Estimates, from a fitted model

# ML-estimated band gap [eV]; ML-estimated formation enthalpy [eV atom⁻¹]
B0.99In0.01ScO3 6.2 -3.3
PdBr₄ 1.1 -0.26
Ru₀.₉₇Cl₀.₀₃S₁.₉₅ 1.4 -0.70
KAlTe₂ 2.7 -1.0
Al0.88Cr0.12CuSe2 2.1 -0.73
Sr₀.₀₅Na₀.₅GeS₄Pb₁.₇ 2.1 -0.62
Sm₄S₂.₇₆O₀.₂₄N₂ 2.0 -2.2
Eu2CuS3 1.6 -1.8
KNa7Hg2SeO9 2.7 -1.4
EuAl0.9Ga2.1B4O12 3.2 -2.8
Ag₃Bi₆S₁₀I 0.8 -0.31
KTi₂As₃O₁₂ 3.1 -2.2
Rb2AgAsSe4 1.6 -0.65
Fe₀.₈Al₀.₂H₁₂N₃F₆ (P2₁2₁2₁, no. 19) 4.1 -1.3
K₂Cu₂VO₄ 2.1 -1.7
Ag₂IrO₃ 0.59 -0.53